Note: every value here is a machine-learned estimate of the named method's result; none was calculated or measured. Some random noise has been added.

Applied to one Mg atom in place of a host Ge atom with a single Mo interstitial as its nearest neighbour in germanium, ML-estimated HSE06 gives the binding energy (energy released when two neutral defects form a neutral pair) as about 2.0 eV.
Note that the ML-estimated r2SCAN energy of segregation (dopant at the optimal interface site minus dopant in the semiconductor) for one W atom in an interstitial position at the plane of contact between Ta2Si (CuAl2 type) and SiGe(001) (remark: an idealized interface) is about -2.6 eV.
Note that the ML-estimated HSE06 defect binding energy (pair and separate parts all uncharged, positive means bound) for a defect pair in SiGe with one As atom in place of a host Si atom next to one Ru atom in place of a host Si atom is 1.04 eV.
ML-estimated r2SCAN+rVV10 predicts the impurity-modified work of separation for the Cu(001)/TiSi-ended Mn5Si3-type Ti5Si3(0001) stack with Mg at 0.60 monolayer coverage between the layers (remark: this method has passed no lab check, and failed one on pairs that react) to be 2.4 J/m2.
Using ML-estimated HSE06, we find that the cumulative binding energy for the vacancy-dopant cluster ZnB2V in germanium (remark: all defects neutral) is 0.9 eV.
